Estimates from a network trained on simulations for known or invented materials

| crystal | theory | n-type SBH [eV] |
|---|---|---|
| V(110) on BN(110) (zinc blende structure) | ML-r²SCAN+rVV10 with HSE06 band edges | 3.21 |
| Au(001) on CaCO₃(101̄4) (calcite structure) | ML-r²SCAN+rVV10 with HSE06 band edges | 4.36 |
| Sn(100) on ZnTiO₃(0001) (ilmenite structure) | ML-r²SCAN+rVV10 with HSE06 band edges | 1.79 |
| AgMg(110) on GaPO₄(011̄2) (berlinite structure) | ML-r²SCAN+rVV10 with HSE06 band edges | 1.98 |
| Ta(110) on Zr-ended CaZrO3(010) (orthorhombic perovskite structure) | ML-r²SCAN+rVV10 with HSE06 band edges | 1.68 |
| In(101) on SnO₂(100) (rutile structure) | ML-r²SCAN+rVV10 with HSE06 band edges | -0.67 |
| Os(0001) on SrF₂(111) (fluorite structure) | ML-r²SCAN+rVV10 with HSE06 band edges | 3.80 |
| Pb(001) on MgF2(110) (rutile structure) | ML-r²SCAN+rVV10 with HSE06 band edges | 2.34 |
| V(110) on Y₂O₃(110) (bixbyite structure) | ML-r²SCAN+rVV10 with HSE06 band edges | 1.32 |
| Re(0001) on ZrO2-terminated BaZrO₃(001) (cubic perovskite structure) | ML-r²SCAN+rVV10 with HSE06 band edges | 1.56 |
| Cd(0001) on KMgF3(110) (cubic perovskite structure) | ML-r²SCAN+rVV10 with HSE06 band edges | 3.06 |
| CuZn(110) on Y₂SiO₅(001) (X2 oxyorthosilicate structure) | ML-r²SCAN+rVV10 with HSE06 band edges | 3.22 |
| Al(111) on ZnWO₄(010) (wolframite structure) | ML-r²SCAN+rVV10 with HSE06 band edges | 0.28 |
| Ru(0001) on YAlO₃(010) (orthorhombic perovskite structure) | ML-r²SCAN+rVV10 with HSE06 band edges | 4.05 |
| Ni(001) on ScPO₄(100) (zircon structure) | ML-r²SCAN+rVV10 with HSE06 band edges | 2.20 |
| Au(111) on SrMoO4(001) (scheelite structure) | ML-r²SCAN+rVV10 with HSE06 band edges | 1.69 |
| Mo(110) on YAlO₃(010) (orthorhombic perovskite structure) | ML-r²SCAN+rVV10 with HSE06 band edges | 3.52 |
| Ti(0001) on NaCl(110) (rock salt structure) | ML-r²SCAN+rVV10 with HSE06 band edges | 1.21 |
| Tl(0001) on Sr-terminated SrHfO₃(101) (orthorhombic perovskite structure) | ML-r²SCAN+rVV10 with HSE06 band edges | 2.74 |
| Sn(100) on In₂O₃(011̄2) (corundum structure) | ML-r²SCAN+rVV10 with HSE06 band edges | -0.35 |
| Y(0001) on MgO(001) (rock salt structure) | ML-r²SCAN+rVV10 with HSE06 band edges | 1.97 |
| Mo(110) on C(111) (diamond structure) | ML-r²SCAN+rVV10 with HSE06 band edges | 4.06 |
| TiAl(101) on GaPO₄(011̄2) (berlinite structure) | ML-r²SCAN+rVV10 with HSE06 band edges | 2.12 |
| Tl(0001) on BaO(001) (rock salt structure) | ML-r²SCAN+rVV10 with HSE06 band edges | 1.44 |